Surrogate-model predictions

wurtzite AlN, substitutional carbon on the nitrogen sublattice next to substitutional tin on the aluminum sublattice / ML-predicted HSE06 (remark: shallow levels aren't counted) / position of the +4/+1 level above the VBM: 0.05 eV
monoclinic HfO2 (P21/c), Li_Hf-C_i pair / ML-HSE06 (remark: shallow levels aren't counted) / thermodynamic charge transition level (+3/+1) from the valence band: 0.79 eV
4H-SiC (P63mc), Cl_C substitution paired with Ti at a Si site / ML-predicted HSE06 (remark: shallow levels aren't counted) / ε(+1/0) above the valence band maximum: 2.64 eV